These calculated values have been blurred a little, so none is exact

With approximate HSE06, we obtain for a single Ti atom replacing Hf in the first coordination shell of substitutional Sr on the Hf site in monoclinic HfO2 (remark: the host may rearrange around Sr_Hf–Ti_Hf(0)) a transition level above valence band (0/-2) of 1.72 eV. Calculations on the nearest-neighbour configuration of a single H interstitial and the Al-on-Zr substitution in monoclinic ZrO2 with approximate HSE06 yield a thermodynamic charge transition level (+1/0) from the valence band of 1.01 eV. With approximate HSE06, we obtain for Te substituting for Si in diamond cubic Si (space group Fd-3m) a +2/+1 thermodynamic level (from VBM) of 1.2 eV. With approximate HSE06, we obtain for As on Si's site next to Mg on Si's site in 4H-SiC a location of ε(+1/0) above the valence band edge of 0.43 eV.